# Predictions of a model fitted to DFT for materials that may not exist (not simulated directly)

| crystal | symmetry | theory | predicted electronic band gap [eV] |
|---|---|---|---|
| orthorhombic CsK<sub>3</sub>Fe<sub>6</sub>Se<sub>8</sub> | Fmmm | ML-HSE06 | 2.02 |
| monoclinic Cs<sub>4</sub>TiF<sub>10</sub> | C2 | ML-HSE06 | 3.42 |
| rhombohedral Zn<sub>6</sub>ScF<sub>12</sub> | R-3 | ML-HSE06 | 0.00 |
| MgPIrSN4 | P212121 | ML-HSE06+D3 | 2.91 |
| TlGaO2(OH)2 | C2/c | ML-HSE06 | 2.66 |
| hexagonal La<sub>5</sub>ZrBiTe<sub>6</sub> | P6/mmm | ML-HSE06 | 0.00 |
| Cs4GeTe6 | P21/c | ML-G0W0 with spin-orbit coupling | 1.96 |
| tetragonal Rb<sub>3</sub>ZnH<sub>5</sub> | I4/mcm | ML-HSE06 | 4.33 |
| monoclinic C<sub>16</sub>H<sub>10</sub>ClN<sub>3</sub>O<sub>2</sub>Zn | P2<sub>1</sub>/m | ML-HSE06 | 3.27 |
| tetragonal La<sub>2</sub>FeSi<sub>5</sub> | P-4n2 | ML-HSE06 | 0.00 |
| monoclinic Cs<sub>2</sub>TiTe<sub>3</sub> | P2<sub>1</sub>/c | ML-HSE06 | 1.12 |
| Cs3La2YS6 | Cc | ML-HSE06 | 3.28 |